Estimates, from a fitted model

Columns: ML-estimated E_g [electron volts]; ML-estimated polycrystalline Young's modulus [GPa]; ML-estimated melting point [kelvins]; ML-estimated average atomic volume [Å³/atom]; ML-estimated bulk modulus [GPa]
Li1.8N0.2TeWO6 | 3.9 66 965 12.90 45.8
In₂.₆₄GeSe₀.₁Te₁.₉ (space group P6₃/mmc) | 0.56 47 794 28.8 36.0
Ni₃P₂O₁.₀₄Se₆.₉₆ | 1.3 42 942 21.4 27.5
AlN0.9As0.1 | 4.7 270 2369 11.39 183
Cu2ZnSn0.8Si0.2S4 | 1.7 80 1285 19.59 76
NaMgP | 1.9 63 1365 21.4 42.5
Sb₂S₂.₅₅Se₀.₄₅ | 1.5 40 818 24.8 28.5
Sr₃Ti₁.₈₄Fe₀.₁₆O₆.₇₅ | 2.6 190 1975 12.98 147
K₁.₉Rb₀.₁Hg₃Sn₂S₈ | 2.4 30 879 27.2 22.3
K0.6Na2.4HSe | 3.4 41 955 20.9 25.1
Sr₂Al₂ZnSn₂O₁₀ | 4.2 160 1823 12.42 133
Sr2P0.1V0.9O4 | 0.52 160 2018 13.33 126
Bi₀.₀₁Sb₀.₉₉SeI | 1.6 26 715 31.3 21.1
GeS₃Sr | 3.0 50 1207 24.5 38.0
SrSiAs₂ | 1.4 62 1465 25.1 51
Pr2Te3WO12 | 3.5 90 1340 14.64 69